Ba2CaAl2As4 (C2/m), Cs on Ba's site, in the growth that favours it most by ML-r2SCAN+rVV10 with HSE06 band edges (remark: further charges may be stable) -> formation energy with Fermi level in mid gap 0.40 eV
AgInTeSe (Cc, #9), Ca-for-Ag substitution (Ca(Ag)), at the chemical potential limit most favorable to the defect by ML-r2SCAN+rVV10 with HSE06 band edges (remark: further charges may be stable) -> formation energy with Fermi level in mid gap 1.07 eV
InAl3As4 (P-43m), Fe on In's site, in the growth that favours it most by ML-r2SCAN with HSE06 band edges (remark: further charges may be stable) -> formation energy with Fermi level in mid gap 1.04 eV
Hg4Be3SnTe8 (P-4), interstitial Ru by an ML model of the study of a defect (r2SCAN+rVV10, against HSE06's band edges) (remark: further charges may be stable) -> defect's formation energy in mid-gap, under the growth that favours it 2.72 eV
Hf3ZrZn6Pb4O18 (P21, #4), Mn-for-Zr substitution (Mn(Zr)) by an ML model of the study of a defect (r2SCAN, against HSE06's band edges) (remark: further charges may be stable) -> defect's formation energy in mid-gap, under the growth that favours it 0.20 eV
Sc2S3 (C2/m, #12), Bi-for-S substitution (Bi(S)), at the chemical potential limit most favorable to the defect by ML-r2SCAN with HSE06 band edges (remark: further charges may be stable) -> formation energy with Fermi level in mid gap 1.55 eV
PtO2 (P-3m1, #164), Si-for-O substitution (Si(O)) by an ML model of the study of a defect (r2SCAN+rVV10, against HSE06's band edges) (remark: further charges may be stable) -> defect's formation energy in mid-gap, under the growth that favours it 8.18 eV
Mg4Zn2Te3S3 (Cc, #9), vacancy on the Mg sublattice (V(Mg)), at the chemical potential limit most favorable to the defect by ML-r2SCAN+rVV10 with HSE06 band edges (remark: further charges may be stable) -> formation energy with Fermi level in mid gap 1.27 eV
In2Te5 (Cc, #9), Co interstitial defect (Co(i)) by an ML model of the study of a defect (r2SCAN+rVV10, against HSE06's band edges) (remark: further charges may be stable) -> defect's formation energy in mid-gap, under the growth that favours it 1.49 eV
Ba4Ag4BAs3S12 (R3), F on S's site by an ML model of the study of a defect (r2SCAN, against HSE06's band edges, with one trapped carrier's self-interaction removed) (remark: further charges may be stable) -> defect's formation energy in mid-gap, under the growth that favours it 1.37 eV
CaIn2S4 (Pnma, #62), Ca self-interstitial (Ca(i)), at the chemical potential limit most favorable to the defect by ML-r2SCAN with HSE06 band edges (remark: further charges may be stable) -> formation energy with Fermi level in mid gap 1.93 eV
Ta6Zn3Cd3Te19O5 (P1, #1), antisite Zn on the Ta sublattice (Zn(Ta)), at the chemical potential limit most favorable to the defect by ML-r2SCAN with HSE06 band edges (remark: further charges may be stable) -> formation energy with Fermi level in mid gap 2.10 eV
ZnIn2Se2Te2 (P1, #1), antisite Se on the Te sublattice (Se(Te)), at the chemical potential limit most favorable to the defect by ML-r2SCAN+rVV10 with HSE06 band edges (remark: further charges may be stable) -> formation energy with Fermi level in mid gap 0.02 eV
K2Ag6Se6Cl2O29 (P-1, #2), B-for-Se substitution (B(Se)), at the chemical potential limit most favorable to the defect by ML-r2SCAN with HSE06 band edges (remark: further charges may be stable) -> formation energy with Fermi level in mid gap 1.75 eV
TiSnO3 (R-3, #148), Li interstitial defect (Li(i)) by an ML model of the study of a defect (r2SCAN+rVV10, against HSE06's band edges) (remark: further charges may be stable) -> defect's formation energy in mid-gap, under the growth that favours it 0.56 eV
X1-La2SiO5, Ga-for-La substitution (Ga(La)), at the chemical potential limit most favorable to the defect by ML-r2SCAN with HSE06 band edges (remark: further charges may be stable) -> formation energy with Fermi level in mid gap 1.89 eV
AgAl3InSe5 (P1, #1), antisite Ag on the Al sublattice (Ag(Al)), at the chemical potential limit most favorable to the defect by ML-r2SCAN with HSE06 band edges (remark: further charges may be stable) -> formation energy with Fermi level in mid gap 0.92 eV
HfSe2 (P21/c, #14), F-for-Se substitution (F(Se)), at the chemical potential limit most favorable to the defect by ML-r2SCAN with HSE06 band edges (remark: further charges may be stable) -> formation energy with Fermi level in mid gap 0.55 eV
GaGeSe (R-3m, #166), Se self-interstitial (Se(i)), at the chemical potential limit most favorable to the defect by ML-r2SCAN with HSE06 band edges (remark: further charges may be stable) -> formation energy with Fermi level in mid gap 2.22 eV
CrCuSbO5 (C2/c, #15), Co interstitial defect (Co(i)), at the chemical potential limit most favorable to the defect by ML-r2SCAN with HSE06 band edges (remark: further charges may be stable) -> formation energy with Fermi level in mid gap 2.01 eV
Ca7Nb4Pd2RuO23 (P-3m1, #164), Yb-for-Ca substitution (Yb(Ca)), at the chemical potential limit most favorable to the defect by ML-r2SCAN with HSE06 band edges (remark: further charges may be stable) -> formation energy with Fermi level in mid gap 0.15 eV
K3BSe3 (P21/m, #11), K self-interstitial (K(i)), at the chemical potential limit most favorable to the defect by ML-r2SCAN+rVV10 with HSE06 band edges (remark: further charges may be stable) -> formation energy with Fermi level in mid gap 1.20 eV
ScNbO4 (Pnc2, #30), vanadium-for-Sc substitution, at the chemical potential limit most favorable to the defect by ML-r2SCAN with HSE06 band edges (remark: further charges may be stable) -> formation energy with Fermi level in mid gap -0.42 eV
BiSb3Te6 (R-3m, #166), Be interstitial defect (Be(i)) by an ML model of the study of a defect (r2SCAN+rVV10, against HSE06's band edges) (remark: further charges may be stable) -> defect's formation energy in mid-gap, under the growth that favours it 1.46 eV
BaHfSi3O9 (P-6c2), interstitial H, in the growth that favours it most by ML-r2SCAN with HSE06 band edges (remark: further charges may be stable) -> formation energy with Fermi level in mid gap 1.28 eV
MgV4O10 (P21/m), N on O's site, in the growth that favours it most by ML-r2SCAN with HSE06 band edges (remark: further charges may be stable) -> formation energy with Fermi level in mid gap 3.04 eV
Dy2OS2 (#14), substitutional iron on the dysprosium site, growth conditions giving the lowest defect formation energy by ML-r2SCAN with HSE06 band edges (remark: further charges may be stable) -> formation energy with Fermi level in mid gap 1.56 eV
Zr3SCl7 (P3m1, #156), vacancy on the Cl sublattice (V(Cl)), at the chemical potential limit most favorable to the defect by ML-r2SCAN+rVV10 with HSE06 band edges (remark: further charges may be stable) -> formation energy with Fermi level in mid gap 1.12 eV
ordered ZnSe0.5S0.5 (R3m, #160), F-for-Se substitution (F(Se)), at the chemical potential limit most favorable to the defect by ML-r2SCAN with HSE06 band edges (remark: further charges may be stable) -> formation energy with Fermi level in mid gap 0.98 eV
LaCO3 (Pnma), O vacancy, in the growth that favours it most by ML-r2SCAN with HSE06 band edges (remark: further charges may be stable) -> formation energy with Fermi level in mid gap 1.66 eV
CuBe2AlS4 (Pc), Mg on Cu's site by an ML model of the study of a defect (r2SCAN, against HSE06's band edges) (remark: further charges may be stable) -> defect's formation energy in mid-gap, under the growth that favours it 1.07 eV
AgCu2PSe4 (I-42m), F on Se's site, in the growth that favours it most by ML-r2SCAN with HSE06 band edges (remark: further charges may be stable) -> formation energy with Fermi level in mid gap 1.38 eV